These calculated values have been blurred a little, so none is exact

At the approximate HSE06 level, a complex of Mg replacing a Hf atom and substitutional Mg on the Hf sublattice in HfO2 (Pca21) (remark: Mg_Hf–Mg_Hf(-4) may not be converged) shows an equilibrium binding energy at the conduction band's bottom of -0.77 eV.